Machine-learning estimates:

At the ML-r2SCAN meta-GGA level, PtSnO (space group P2₁) shows an interband contribution to ε_2 at 0.5 eV of 8.